ML estimates for materials that may not exist:

formula; method; interfacial energy σ [J m-2]
In2AsP(001)–ZrW2 interface; ML-r2SCAN; -0.08
InGaP2(001)–YAu interface; ML-r2SCAN; -0.73
GaN(0001)–Zr2Rh interface; ML-r2SCAN; -1.30
AlGaAs2(001)–HfB2 interface; ML-r2SCAN; 1.85
AuAl2 on Si(001); ML-r2SCAN; 1.09
F-terminated diamond(111)–NiSi interface; ML-r2SCAN; -3.80
WC on H-terminated diamond(001); ML-r2SCAN; 4.05
CaGe2 on GaAs(001); ML-r2SCAN; -0.29
AlGaAs2(001)–VH2 interface; ML-r2SCAN; 1.17
PtBi on AlN(000-1); ML-r2SCAN; 2.02
AlN(000-1)–Ta3B4 interface; ML-r2SCAN; 2.72
AlGaN2(000-1)–Ti5Si3 interface; ML-r2SCAN; 0.27